crystal	space group	system	method	remark	result
film of Ba₃As₁₄ (010) on trigonal SiO₂ (101̄1), coincidence cell 3	-	-	ML-r²SCAN+rVV10	this method failed a lab check	separation work 1.47 J/m2
F₂O₄PaTa (210)	Pnma, #62	-	ML-r²SCAN	-	ionisation energy 7.73 eV
BaZrO₃/Sr₀.₅Pb₀.₅Zr₀.₂₅Hf₀.₇₅O₃ on a (001) SrTiO₃ substrate	-	-	an ML model of a dielectric-dependent hybrid with spin–orbit coupling	this method failed a lab check	band offset VBM(BaZrO₃) − VBM(Sr₀.₅Pb₀.₅Zr₀.₂₅Hf₀.₇₅O₃) -1.19 eV
Zn₀.₅₆₂₅Cd₀.₄₃₇₅S₀.₄₃₇₅Se₀.₅₆₂₅/Hg₀.₃₇₅Zn₀.₅Cd₀.₁₂₅S on a (001) GaAs substrate	-	-	ML-HSE06 with spin–orbit coupling	this method failed a lab check	band offset VBM(Zn₀.₅₆₂₅Cd₀.₄₃₇₅S₀.₄₃₇₅Se₀.₅₆₂₅) − VBM(Hg₀.₃₇₅Zn₀.₅Cd₀.₁₂₅S) 0.17 eV
Rb2B3Se2S3	P-421c	-	ML-r²SCAN	-	bulk modulus B_0 22.1 GPa
Ir₂₆Ni₁₃Pd₉	P1̄, #2	-	ML-r²SCAN, from the Fermi surface	-	directionally averaged Drude plasma energy 3.07 eV
C₇Nb₈Te₉	P3̄, #147	-	ML-r²SCAN	-	modulus of elasticity in shear 28.3 GPa
F₂PtTa (100)	Cmmm, #65	-	ML-r²SCAN	-	E_vac − E_F 5.02 eV
PrTe₄Tl	P4/nbm, #125	-	ML-r²SCAN	-	isotropic average of the lattice thermal conductivity tensor at 300 K without isotopic disorder (phonon Boltzmann equation, r2SCAN meta-GGA) 0.61 W/m-K
a-Ge₂₇.₁Ta₇.₂O₅₂.₅N₁₃.₁	-	-	ML-r²SCAN+rVV10	a learned potential made the glass	Young's modulus 73 GPa
a-Te₁₃.₇Hf₁₂.₆Y₄.₈Ti₃.₁O₆₅.₉	-	-	ML-r²SCAN with HSE06's shift	a learned potential made the glass; this method failed a lab check	estimated optical band gap (Tauc) 3.88 eV
Mg2SiO4	Pnma	(210) surface	ML-r²SCAN	-	ionisation energy 6.60 eV
amorphous germanium-silicon-tellurium-selenium (20 at.% Ge, 23 at.% Si, 23 at.% Te and 34 at.% Se)	-	-	ML-r²SCAN+rVV10	a learned potential made the glass	dens. 4.18 g/cc
CaF₁₀Zr₂	P2, #3	-	ML-r²SCAN	-	hole mass 23.0 m0
Mn₂(SO₄)₃ (dimanganese trisulfate)	R3̄, #148	-	ML-r²SCAN and HSE06	-	total (electronic + ionic) dielectric constant 7.7
amorphous Hf82Mg18 oxynitride with 51% N	-	-	ML-r²SCAN+rVV10	a learned potential made the glass	ΔE_f -2.58 eV/atom
BaSrMg4	F-43m	-	ML-r²SCAN	-	bulk modulus B_0 24.6 GPa
Tl₃Y on top of amorphous ZrO₂, with 7 interfacial O atoms per nm²	-	-	ML-r²SCAN	a learned potential made the glass; this method failed a lab check	EWF 4.26 eV
BO₂SeY	Cmc2₁, #36	N substituting for O (NO)	ML-HSE	further charges may be stable	(0/-1) level relative to the valence band maximum 0.23 eV
InS (100) with a HfIr₃ (100) overlayer	-	-	ML-r²SCAN+rVV10 with HSE06 band edges	this method failed a lab check	electron Schottky barrier 0.31 eV
ClK₃OS₃W	P2₁, #4	-	ML-DD-r²SCANH with spin-orbit coupling	-	estimated band gap 4.35 eV
Ge₀.₂₈₁₂₅Si₀.₇₁₈₇₅/Al₀.₃₇₅In₀.₆₂₅P on a (001) Si₀.₂₅Ge₀.₇₅ substrate	-	-	ML-HSE06 with spin–orbit coupling	this method failed a lab check	band offset VBM(Si₀.₇₁₈₇₅Ge₀.₂₈₁₂₅) − VBM(In₀.₆₂₅Al₀.₃₇₅P) 0.54 eV
Ga₃N₃OZn	P1, #1	Mg substituting for Ga (MgGa)	ML-r²SCAN with HSE06 band edges	further charges may be stable	(0/-1) level relative to the valence band maximum 0.47 eV
Ti2Zn2Sn	Pmmn	-	ML-r²SCAN	-	bulk modulus B_0 107 GPa